Estimates from a network trained on simulations for materials that may not exist (not calculations)

ML-HSE06 hybrid DFT run on FrMn3Tl3NiF14 (P1) finished: predicted energy band gap = 2.65 eV